Machine-learning estimates, not calculations

{"formula": "ThNi2(10-10)/BaCu2Se2(001) interface", "xc": "ML-r2SCAN+rVV10", "remark": "this method failed a lab check: work of separation", "interfacial work of separation [J/m2]": 2.7}
{"formula": "YZn(100)/MgV2O6(001) interface", "xc": "ML-r2SCAN+rVV10", "remark": "this method failed a lab check: work of separation", "interfacial work of separation [J/m2]": 3.4}
{"formula": "WC(10-10)/Cu2CdSiTe4(001) interface", "xc": "ML-r2SCAN+rVV10", "remark": "this method failed a lab check: work of separation", "interfacial work of separation [J/m2]": 1}
{"formula": "RbLaS2(10-14)/Sr3BiN(110) interface", "xc": "ML-r2SCAN+rVV10", "interfacial work of separation [J/m2]": 0.7}
{"formula": "Be(0001) on a NiGe(210) substrate", "xc": "ML-r2SCAN+rVV10", "remark": "this method has passed no lab check, and failed one on pairs that react", "interfacial work of separation [J/m2]": 2.7}
{"formula": "CrB(010)/Ge2Sb2Te5(0001) interface", "xc": "ML-r2SCAN+rVV10", "remark": "this method failed a lab check: work of separation", "interfacial work of separation [J/m2]": 2}
{"formula": "Y(0001) on a CaWO4(001) substrate", "xc": "ML-r2SCAN+rVV10", "remark": "this method failed a lab check: a work of adhesion's change between two substrates", "interfacial work of separation [J/m2]": 1.7}
{"formula": "Ti6Ge5(110)/V(100) interface", "xc": "ML-r2SCAN+rVV10", "interfacial work of separation [J/m2]": 4.3}
{"formula": "HfC(100)/cubic La(111) interface", "xc": "ML-r2SCAN+rVV10", "interfacial work of separation [J/m2]": 2.2}
{"formula": "SrSn2As2(0001)/LaSe(100) interface", "xc": "ML-r2SCAN+rVV10", "interfacial work of separation [J/m2]": 0.7}
{"formula": "ThN(100)/NdSe2(100) interface", "xc": "ML-r2SCAN+rVV10", "remark": "this method failed a lab check: work of separation", "interfacial work of separation [J/m2]": 1.5}
{"formula": "Sc(0001) on a LiTaO3(11−20) substrate", "xc": "ML-r2SCAN+rVV10", "remark": "this method failed a lab check: a work of adhesion's change between two substrates", "interfacial work of separation [J/m2]": 2.6}
{"formula": "TiB(210)/Rb2O(111) interface", "xc": "ML-r2SCAN+rVV10", "remark": "this method failed a lab check: work of separation", "interfacial work of separation [J/m2]": 0.6}
{"formula": "Mg(0001)/Si(110) interface", "xc": "ML-r2SCAN+rVV10", "remark": "this method failed a lab check: work of separation", "interfacial work of separation [J/m2]": 1.9}
{"formula": "ScAlN2(110) [wurtzite (10-10)]/AgI(100) interface", "xc": "ML-r2SCAN+rVV10", "interfacial work of separation [J/m2]": 0.8}
{"formula": "Au(111) on MoO3(100) (molybdite structure)", "xc": "ML-r2SCAN+rVV10", "remark": "this method failed a lab check: a work of adhesion's change between two substrates", "interfacial work of separation [J/m2]": 0.5}